Neural-network predictions for materials that may not exist

Calculations on monoclinic Co2Al9 (001) on hexagonal V2AlC (0001) with ML-r2SCAN+rVV10 (remark: this method failed a lab check) yield a W_sep of 4.29 J/m^2. With ML-r2SCAN+rVV10, we obtain for orthorhombic LaGaO3 (001) on rhombohedral KLaO2 (10-14) (remark: this method failed a lab check) a W_sep of 0.91 J/m^2. Calculations on hexagonal YCu5 (0001) on RbScO2 (0001) (R-3m) with ML-r2SCAN+rVV10 (remark: this method failed a lab check) yield a W_sep of 0.43 J/m^2. With ML-r2SCAN+rVV10, we obtain for F-43m ZnSe(110) on P63/mmc LaSeF(10-12) (remark: this method failed a lab check) a W_sep of 0.68 J/m^2. Calculations on ε-ZnO2H2 (001) on cubic BaSnO3 (100), lattice match 3 with ML-r2SCAN+rVV10 (remark: this method failed a lab check) yield a W_sep of 1.62 J/m^2. With ML-r2SCAN+rVV10, we obtain for orthorhombic PtF4 (100) on cubic CoCr2O4 (110) (remark: this method failed a lab check) a W_sep of 2.49 J/m^2. With ML-r2SCAN+rVV10, we obtain for trigonal MgBr2 (0001) on hexagonal CuI (10-10) (remark: this method failed a lab check) a W_sep of 0.15 J/m^2. Calculations on C15 YNi2 (100) on cubic ZrOS (110) with ML-r2SCAN+rVV10 (remark: this method failed a lab check) yield a W_sep of 2.17 J/m^2. With ML-r2SCAN+rVV10, we obtain for L12 NbIr3 (100) on enargite-type Cu3PSe4 (010) (remark: this method failed a lab check) a W_sep of 2.88 J/m^2. With ML-r2SCAN+rVV10, we obtain for cubic ZnSe2 (110) on hexagonal WSe2 (0001) (remark: this method failed a lab check) a W_sep of 0.26 J/m^2. With ML-r2SCAN+rVV10, we obtain for cubic Li2Se (111) on orthorhombic Cs2P3 (111) (remark: this method failed a lab check) a W_sep of 0.34 J/m^2. With ML-r2SCAN+rVV10, we obtain for fcc Pt (111) on hexagonal Ba4Ta2O9 (0001), lattice match 2 (remark: this method failed a lab check) a W_sep of 0.55 J/m^2. Calculations on cubic RbI (100) on tetragonal MgF2 (100) with ML-r2SCAN+rVV10 (remark: this method failed a lab check) yield a W_sep of 0.28 J/m^2. Calculations on R-3c CaCO3(10-14) on F-43m GaAs(100) with ML-r2SCAN+rVV10 (remark: this method failed a lab check) yield a W_sep of 0.58 J/m^2. With ML-r2SCAN+rVV10, we obtain for cubic BaNbO3 (110) on cubic GaSb (110) (remark: this method failed a lab check) a W_sep of 0.97 J/m^2. With ML-r2SCAN+rVV10, we obtain for tetragonal ZrSiSe (001) on tetragonal Ba2Nb5O9 (001), lattice match 2 (remark: this method failed a lab check) a W_sep of 0.97 J/m^2. With ML-r2SCAN+rVV10, we obtain for cubic MgS (100) on chalcopyrite ZnSnSb2 (110) (remark: this method failed a lab check) a W_sep of 0.27 J/m^2. Calculations on Pm-3m LuMg(110) on Fm-3m NaCl(100) with ML-r2SCAN+rVV10 (remark: this method failed a lab check) yield a W_sep of 0.36 J/m^2. With ML-r2SCAN+rVV10, we obtain for cubic BAs (110) on monoclinic BaBiO3 (111) (remark: this method failed a lab check) a W_sep of 2.14 J/m^2. Calculations on monoclinic Al2Ge2O7 (11-1) on WC-type MoP (0001) with ML-r2SCAN+rVV10 (remark: this method failed a lab check) yield a W_sep of 2.30 J/m^2. With ML-r2SCAN+rVV10, we obtain for hexagonal WS2 (0001) on orthorhombic NiGe (001) (remark: this method failed a lab check) a W_sep of 0.53 J/m^2. Calculations on perovskite LaRhO3 (001) on tetragonal InGaP2 (112) [zincblende (110)] with ML-r2SCAN+rVV10 (remark: this method failed a lab check) yield a W_sep of 1.98 J/m^2. Calculations on C2/m Pt3Si(11-1) on Pn-3m SiC2N4(111) with ML-r2SCAN+rVV10 (remark: this method failed a lab check) yield a W_sep of 1.25 J/m^2. Calculations on cubic PbSe (110) on cubic ScNiSb (110) with ML-r2SCAN+rVV10 (remark: this method failed a lab check) yield a W_sep of 1.77 J/m^2. With ML-r2SCAN+rVV10, we obtain for bcc Li (110) on TiSi2-type RuAl2 (101) (remark: this method failed a lab check) a W_sep of 2.04 J/m^2. With ML-r2SCAN+rVV10, we obtain for I4/mmm In(101) on Pm-3m TiIr3(110), fit 3 (remark: this method failed a lab check) a W_sep of 3.69 J/m^2. Calculations on Ruddlesden-Popper Ca3Ti2O7 (110) on tetragonal BaSe3 (001), lattice match 2 with ML-r2SCAN+rVV10 (remark: this method failed a lab check) yield a W_sep of 0.53 J/m^2. Calculations on bcc Ta (110) on trigonal La2O3 (0001), lattice match 2 with ML-r2SCAN+rVV10 (remark: this method failed a lab check) yield a W_sep of 1.81 J/m^2. Calculations on Fm-3m Ni(100) on R-3m KNdTe2(0001) with ML-r2SCAN+rVV10 (remark: this method failed a lab check) yield a W_sep of 0.46 J/m^2. Calculations on P63/mmc Ta2GaC(0001) on P4/mmm FePd(101) with ML-r2SCAN+rVV10 (remark: this method failed a lab check) yield a W_sep of 4.83 J/m^2. Calculations on rhombohedral Ga2O3 (01-12) on orthorhombic Y3TaO7 (010) with ML-r2SCAN+rVV10 (remark: this method failed a lab check) yield a W_sep of 1.48 J/m^2. Calculations on monoclinic Ta2Se3 (10-1) on monoclinic TaSe3 (001) with ML-r2SCAN+rVV10 (remark: this method failed a lab check) yield a W_sep of 0.38 J/m^2.